Surrogate-model predictions for known or invented materials (not first-principles results):

## PdAgAu$_4$ (No. 12), Au vacancy ($\mathrm{V_{Au}}$) diffusion, path: the easiest
ML-r2SCAN on a learned potential's paths results
migration barrier: 0.65 eV

## FePt$_{15}$Se$_{16}$ (No. 42), interstitial Fe diffusion, ion charge: 1, path: the easiest
ML-r2SCAN on a learned potential's paths results
migration barrier: 1.01 eV

## titanium digermanide (No. 63), interstitial Ge diffusion, path: the easiest
ML-r2SCAN on a learned potential's paths results
migration barrier: 0.34 eV

## perovskite dysprosium indate, Dy vacancy ($\mathrm{V_{Dy}}$) diffusion, ion charge: 3, path: the easiest
ML-HSE06 on a learned potential's paths results
migration barrier: 2.89 eV

## C12H16O2 (P21/c), O migration by the interstitial mechanism, charge: 2, path: the easiest
ML-r2SCAN on a learned potential's paths results
migration barrier: 0.74 eV

## TiIn2 (Fddd), In migration by the vacancy mechanism, path: the easiest
ML-r2SCAN on a learned potential's paths results
migration barrier: 0.45 eV

## Ti$_2$V$_2$Ge$_3$C$_2$ (No. 25), Ge vacancy ($\mathrm{v_{Ge}}$) diffusion, path: the easiest
ML-r2SCAN on a learned potential's paths results
migration barrier: 0.55 eV

## Ni$_4$Ta$_2$O$_9$ (No. 165), O vacancy ($\mathrm{V_{O}}$) diffusion, ion charge: -2, path: the easiest
ML-HSE06 on a learned potential's paths results
migration barrier: 1.18 eV

## double perovskite Ca$_2$ZnWO$_6$, O vacancy ($\mathrm{V_{O}}$) diffusion, ion charge: -2, path: the easiest
ML-r2SCAN on a learned potential's paths results
migration barrier: 1.08 eV

## Ba$_2$Mn$_2$OS$_2$F$_2$ (No. 139), Ba vacancy ($\mathrm{V_{Ba}}$) diffusion, ion charge: 2, path: the easiest
ML-r2SCAN on a learned potential's paths results
migration barrier: 1.73 eV

## BaTi$_5$ (No. 187), interstitial Ti diffusion, path: the easiest
ML-r2SCAN on a learned potential's paths results
migration barrier: 0.49 eV

## YPd$_5$P (No. 123), Y vacancy ($\mathrm{V_{Y}}$) diffusion, path: the easiest
ML-r2SCAN on a learned potential's paths results
migration barrier: 2.60 eV

## W$_2$Sb (No. 162), W vacancy ($\mathrm{V_{W}}$) diffusion, path: the easiest
ML-r2SCAN on a learned potential's paths results
migration barrier: 2.36 eV

## Mg$_2$ZrS$_4$ (No. 139), interstitial S diffusion, path: the easiest
ML-r2SCAN+rVV10 on a learned potential's paths results
migration barrier: 0.57 eV

## BiCdO$_2$Br (No. 99), Cd vacancy ($\mathrm{V_{Cd}}$) diffusion, ion charge: 2, path: the easiest
ML-r2SCAN on a learned potential's paths results
migration barrier: 1.22 eV

## Ba$_3$SnO$_5$ (No. 140), Ba vacancy ($\mathrm{V_{Ba}}$) diffusion, ion charge: 2, path: the easiest
ML-HSE06 on a learned potential's paths results
migration barrier: 1.08 eV